{"formula": "cubic AlZn2GeC4", "sg": "Fm-3m, #225", "xc": "ML-DFT-r2SCAN", "electron-phonon resistivity at 300 K [μΩ-cm]": 16}
{"formula": "monoclinic AuAl2", "sg": "P2, #3", "xc": "ML-DFT-r2SCAN", "formation energy [eV/atom]": -0.4}
{"formula": "trigonal Y2Cr3CoSiPt", "sg": "P-3m1, #164", "xc": "ML-DFT-r2SCAN", "shear modulus G [GPa]": 56}
{"formula": "monoclinic Sc2GaAlO6", "sg": "P2_1/c, #14", "case": "(11-2) surface plane", "xc": "ML-DFT-r2SCAN", "VBM depth below vacuum [eV]": 6.9}
{"formula": "orthorhombic Cs2LiCl3", "sg": "Cmcm, #63", "xc": "ML-DFT-r2SCAN", "optical permittivity ε_opt": 2.5}
{"formula": "Lu2O3(110)/CdGeAs2(100) interface", "xc": "ML-r²SCAN+rVV10 with HSE06 band edges", "valence-band edge of Lu2O3 above that of CdGeAs2 [eV]": -2.8}
{"formula": "InP0.9375Sb0.0625/InAs0.9375Sb0.0625 on In0.25Ga0.75Sb(001)", "xc": "ML-HSE06+SOC", "remark": "this method failed a lab check", "valence-band edge of InP0.9375Sb0.0625 above that of InAs0.9375Sb0.0625 [eV]": -0.1}
{"formula": "Ni5Ge", "sg": "C2/m", "xc": "ML-DFT-r2SCAN", "shear modulus G [GPa]": 84}